These calculated values have been blurred a little, so none is exact

Within approximate HSE06, a manganese-for-gallium substitution next to a fluorine-for-nitrogen substitution in wurtzite gallium mononitride (P63mc) is found to have an association energy ((F_N-Mn_Ga)^+2 from F_N^+2 + Mn_Ga^0, positive means attraction) of 0.56 eV.
C on O's site next to W on Hf's site in monoclinic HfO2 (P21/c) was studied in approximate HSE06 (remark: C_O–W_Hf can rearrange into a lower defect), where its association energy ((C_O-W_Hf)^-2 from C_O^-2 + W_Hf^0, positive means attraction) equals 0.56 eV.
Within approximate HSE06, a vacancy of Zr next to interstitial H in monoclinic ZrO2 (P21/c) (remark: the host may rearrange around v_Zr–H_i(+1); the host may rearrange around v_Zr(0); v_Zr can rearrange into a lower defect) is found to have an association energy ((V_Zr-H_i)^+1 from V_Zr^0 + H_i^+1, positive means attraction) of 0.72 eV.
C on O's site next to Li on Ga's site in β-Ga2O3 (C2/m) was studied in approximate HSE06, where its association energy ((C_O-Li_Ga)^+2 from C_O^+4 + Li_Ga^-2, positive means attraction) equals 4.62 eV.
Ag on Si's site next to interstitial H in diamond cubic Si (Fd-3m) was studied in approximate HSE06, where its association energy ((Ag_Si-H_i)^-1 from Ag_Si^0 + H_i^-1, positive means attraction) equals 1.48 eV.
A nitrogen-for-oxygen substitution next to a nitrogen-for-oxygen substitution in α-aluminum(III) oxide (R-3c) was studied in approximate HSE06, where its association energy ((N_O-N_O)^-2 from N_O^-1 + N_O^-1, positive means attraction) equals -0.55 eV.
Within approximate HSE06, Be on Al's site next to Ti on Al's site in wurtzite AlN (P63mc) is found to have an association energy ((Be_Al-Ti_Al)^-1 from Be_Al^-1 + Ti_Al^0, positive means attraction) of 0.13 eV.
Within approximate HSE06, the phosphorus–vacancy pair in alpha-germanium is found to have an association energy ((P_Ge-V_Ge)^-1 from P_Ge^+1 + V_Ge^-2, positive means attraction) of 1.01 eV.